BaCoO2 in R-3m, no. 166 (temperature: 300) was studied in ML-r2SCAN, where its isotropic average of the lattice thermal conductivity tensor at 300 K without isotopic disorder (phonon Boltzmann equation, r2SCAN meta-GGA) equals 3.23 W/mK.

Within ML-r2SCAN+U, Ba2BiYO6 in Fm-3m, no. 225 (temperature: 300 K) is found to have a phonon thermal conductivity of the isotopically pure crystal of 2.75 W/mK.

Within ML-r2SCAN, MgSnPb2O7 in P-4m2 (at 300 K) is found to have a phonon thermal conductivity of the isotopically pure crystal of 6.9 W/mK.

Within ML-r2SCAN+rVV10, Cd2Ge2AsP3 in Cmmm (at 300 K) is found to have a phonon thermal conductivity of the isotopically pure crystal of 9.4 W/mK.

Within ML-r2SCAN, CuScSnTeSe2 in Cmcm, no. 63 (temperature: 300) is found to have an isotropic average of the lattice thermal conductivity tensor at 300 K without isotopic disorder (phonon Boltzmann equation, r2SCAN meta-GGA) of 0.95 W/mK.

ScGaTe2Se in P-3 (at 300 K) was studied in ML-r2SCAN+rVV10, where its phonon thermal conductivity of the isotopically pure crystal equals 4.4 W/mK.

Within ML-r2SCAN, Tl3BiSc2S6 in C2/m (at 300 K) is found to have a phonon thermal conductivity of the isotopically pure crystal of 1.02 W/mK.

LaScS3 in Aem2 was studied in ML-r2SCAN+rVV10, where its isotropic average of the lattice thermal conductivity tensor at 300 K without isotopic disorder (phonon Boltzmann equation, r2SCAN meta-GGA) equals 2.44 W/mK.

PbPdNpO6 in P21, no. 4 (temperature: 300 K) was studied in ML-r2SCAN, where its phonon thermal conductivity of the isotopically pure crystal equals 2.49 W/mK.

Within ML-r2SCAN, HgCdZn2O4 in I-42m, no. 121 is found to have an isotropic average of the lattice thermal conductivity tensor at 300 K without isotopic disorder (phonon Boltzmann equation, r2SCAN meta-GGA) of 3.04 W/mK.

Fr2SiP2 in Ibam, no. 72 was studied in ML-r2SCAN+rVV10, where its isotropic average of the lattice thermal conductivity tensor at 300 K without isotopic disorder (phonon Boltzmann equation, r2SCAN meta-GGA) equals 1.58 W/mK.

Within ML-r2SCAN, TbSnO3Cl in P321, no. 150 (temperature: 300 K) is found to have a phonon thermal conductivity of the isotopically pure crystal of 3.6 W/mK.